At the ML-r2SCAN+rVV10 shifted to the HSE06 gap level, KDyZnSe3 [Cmcm] shows a long-wavelength Δn of 0.126. At the ML-r2SCAN+rVV10 with HSE06 band edges level, FeP2(101) (Pnnm)/AcOCl(001) (P4/nmm) shows a barrier height for electrons going from AcOCl to FeP2 of -1.71 eV. At the ML-DFT-r2SCAN level, Y6InFeSn3Pd12 [Pnma] shows a mass per unit volume of 8.76 g/cm^3. At the ML-DFT-r2SCAN level, La8MnFe4In2GaO24 [I41] shows a magnetic energy difference ΔE = E_other − E_FM (lowest-energy other order) of -168 meV per magnetic atom.